{"formula": "Ta2MoPb", "sg": "P4/nmm", "case": "(001) surface", "xc": "an ML model of the study of adsorption in HSE06 (starting from r²SCAN's structures)", "adsorption energy of NH3 by HSE06 [eV]": -0.18}
{"formula": "Pr4OsTl", "sg": "F-43m, no. 216", "case": "(110) facet", "xc": "ML-RPBE", "adsorption energy of NH by RPBE [eV]": -1.15}
{"formula": "Ce6CN2", "sg": "P-31m, no. 162", "case": "(0001) facet", "xc": "ML-DFT-r2SCAN", "adsorption energy of F by r2SCAN [eV]": -3.10}
{"formula": "Nb3Re2Au", "sg": "P4/mmm, no. 123", "case": "(101) facet", "xc": "ML-DFT-r2SCAN", "adsorption energy of S by r2SCAN [eV]": -3.35}